Estimates for ideal, clean interfaces

[ML-estimated r2SCAN+rVV10] R-3m Pt2Te3(0001) on Im-3m W(111): work per unit area to separate the interface into two free surfaces = 2.1 J/m^2
[ML-estimated r2SCAN+rVV10] film of TiAl(101) [P4/mmm] on YZn(110) [Pm-3m]: work per unit area to separate the interface into two free surfaces = 2.8 J/m^2